Neural-network predictions (not first-principles results).

- Ca4Nb2O9 in P21/c, W on Nb's site, in the growth that favours it most: ML-r2SCAN with HSE06 band edges (remark: further charges may be stable) formation energy with Fermi level in mid gap -1.43 eV
- SrEr2O4 in Cmcm, interstitial H, in the growth that favours it most: ML-r2SCAN with HSE06 band edges (remark: further charges may be stable) formation energy with Fermi level in mid gap 0.30 eV